Surrogate-model predictions

P63/mcm Hf5Si3(0001) on Immm Sr2PdO3(001) by ML-estimated r²SCAN+rVV10 (remark: this method failed a lab check: work of separation) -> ideal work of separation (W_sep) 2.07 J m-2
AlP (110) grown on CsH (110) by ML-estimated r²SCAN+rVV10 -> ideal work of separation (W_sep) 0.82 J m-2